compound	symmetry	case	theory	result
monoclinic Ac₇NdIn₈O₂₄	P2₁/c, monoclinic	300 K	ML-DFT (r2SCAN)	isotopically pure lattice thermal conductivity 2.46 W m⁻¹ K⁻¹
cubic Y₂S₃ (yttrium sesquisulfide)	Ia-3, cubic	300 K	ML-DFT (r2SCAN)	isotopically pure lattice thermal conductivity 5.9 W m⁻¹ K⁻¹
triclinic Ca₄La₂Sn₃Te₁₂Pb₃	P1, triclinic	300 K	ML-r2SCAN+rVV10	isotopically pure lattice thermal conductivity 0.65 W m⁻¹ K⁻¹
hexagonal InO (indium monoxide)	P-6m2, hexagonal	300 K	ML-r2SCAN+rVV10	isotopically pure lattice thermal conductivity 24.4 W m⁻¹ K⁻¹
rhombohedral NaNbO₃ (sodium niobium oxide)	R-3, rhombohedral	-	ML-DFT (r2SCAN)	r2SCAN-BTE orientationally averaged lattice thermal conductivity at 300 K in the isotopically pure limit 4.9 W m⁻¹ K⁻¹
trigonal K₃Na₂LiS₃O₁₂	P3m1, trigonal	-	ML-DFT (r2SCAN)	r2SCAN-BTE orientationally averaged lattice thermal conductivity at 300 K in the isotopically pure limit 0.88 W m⁻¹ K⁻¹
orthorhombic GeTiCoO₄	Imma, orthorhombic	300 K	ML-r2SCAN+U	isotopically pure lattice thermal conductivity 9.0 W m⁻¹ K⁻¹
rhombohedral In₂HfI₆	R-3, rhombohedral	300 K	ML-r2SCAN+rVV10	isotopically pure lattice thermal conductivity 0.33 W m⁻¹ K⁻¹
tetragonal SrBe₃Se₄	P4/mmm, tetragonal	300 K	ML-r2SCAN+rVV10	isotopically pure lattice thermal conductivity 5.1 W m⁻¹ K⁻¹
orthorhombic CsAl₂In₃Te₈	Fmm2, orthorhombic	300 K	ML-r2SCAN+rVV10	isotopically pure lattice thermal conductivity 0.52 W m⁻¹ K⁻¹
Li4NbSb3O12	Pnma	-	ML-DFT (r2SCAN)	r2SCAN-BTE orientationally averaged lattice thermal conductivity at 300 K in the isotopically pure limit 5.3 W m⁻¹ K⁻¹
Ag2MnSnS4	C2	at 300 K	ML-DFT (r2SCAN)	isotopically pure lattice thermal conductivity 0.69 W m⁻¹ K⁻¹
rhombohedral BeAlPTe	R3m, rhombohedral	300 K	ML-r2SCAN+rVV10	isotopically pure lattice thermal conductivity 64 W m⁻¹ K⁻¹
orthorhombic CaBi₂SeS₃	P2₁2₁2, orthorhombic	-	ML-DFT (r2SCAN)	r2SCAN-BTE orientationally averaged lattice thermal conductivity at 300 K in the isotopically pure limit 1.30 W m⁻¹ K⁻¹
monoclinic C₇H₈Cl₂Pt	C2/c, monoclinic	300 K	ML-r2SCAN+rVV10	isotopically pure lattice thermal conductivity 1.63 W m⁻¹ K⁻¹
monoclinic Na₂PO₃	C2/m, monoclinic	-	ML-DFT (r2SCAN)	r2SCAN-BTE orientationally averaged lattice thermal conductivity at 300 K in the isotopically pure limit 2.33 W m⁻¹ K⁻¹
rhombohedral Mg₂Zn₂TeSe₂O	R3m, rhombohedral	300 K	ML-r2SCAN+rVV10	isotopically pure lattice thermal conductivity 9.1 W m⁻¹ K⁻¹
monoclinic Cs₃AsTe₃	P2₁/m, monoclinic	-	ML-DFT (r2SCAN)	r2SCAN-BTE orientationally averaged lattice thermal conductivity at 300 K in the isotopically pure limit 0.262 W m⁻¹ K⁻¹
rhombohedral In₄AgH₃S₆O₂	R3, rhombohedral	-	ML-r2SCAN+rVV10	r2SCAN-BTE orientationally averaged lattice thermal conductivity at 300 K in the isotopically pure limit 1.30 W m⁻¹ K⁻¹
Ba2ScTaO6	I4/m	-	ML-DFT (r2SCAN)	r2SCAN-BTE orientationally averaged lattice thermal conductivity at 300 K in the isotopically pure limit 4.3 W m⁻¹ K⁻¹
orthorhombic K₃BiSe₃	Pnma, orthorhombic	-	ML-r2SCAN+rVV10	r2SCAN-BTE orientationally averaged lattice thermal conductivity at 300 K in the isotopically pure limit 0.54 W m⁻¹ K⁻¹
orthorhombic YBi₈Sb₇Cl₆₂	Pnma, orthorhombic	300 K	ML-r2SCAN+rVV10	isotopically pure lattice thermal conductivity 0.313 W m⁻¹ K⁻¹
trigonal Sr₂ZnAs₂	P-3, trigonal	-	ML-r2SCAN+rVV10	r2SCAN-BTE orientationally averaged lattice thermal conductivity at 300 K in the isotopically pure limit 2.07 W m⁻¹ K⁻¹
orthorhombic AgGaTeS	I2₁2₁2₁, orthorhombic	-	ML-r2SCAN+rVV10	r2SCAN-BTE orientationally averaged lattice thermal conductivity at 300 K in the isotopically pure limit 0.59 W m⁻¹ K⁻¹
monoclinic Y₂NiSiO₆	P2₁/c, monoclinic	300 K	ML-r2SCAN+U	isotopically pure lattice thermal conductivity 7.6 W m⁻¹ K⁻¹
orthorhombic Sc₄Cd₅Ge₂TeSe₁₂	Pna2₁, orthorhombic	300 K	ML-DFT (r2SCAN)	isotopically pure lattice thermal conductivity 0.92 W m⁻¹ K⁻¹
orthorhombic MgGa₂ON₂	Cmc2₁, orthorhombic	temperature: 300	ML-DFT (r2SCAN)	r2SCAN-BTE orientationally averaged lattice thermal conductivity at 300 K in the isotopically pure limit 64 W m⁻¹ K⁻¹
triclinic Nd(NO₃)₃·6H₂O	P-1, triclinic	-	ML-DFT (r2SCAN)	r2SCAN-BTE orientationally averaged lattice thermal conductivity at 300 K in the isotopically pure limit 1.19 W m⁻¹ K⁻¹
tetragonal Rb₂CeCoO₄	I-4, tetragonal	300 K	ML-r2SCAN+U	isotopically pure lattice thermal conductivity 1.84 W m⁻¹ K⁻¹
FrLa2CuS4	Cmcm	at 300 K	ML-r2SCAN+rVV10	isotopically pure lattice thermal conductivity 2.13 W m⁻¹ K⁻¹
rhombohedral KLi₆UO₆	R-3m, rhombohedral	300 K	ML-r2SCAN+U	isotopically pure lattice thermal conductivity 7.7 W m⁻¹ K⁻¹
CdAl2Te4	I-4	-	ML-DFT (r2SCAN)	r2SCAN-BTE orientationally averaged lattice thermal conductivity at 300 K in the isotopically pure limit 3.8 W m⁻¹ K⁻¹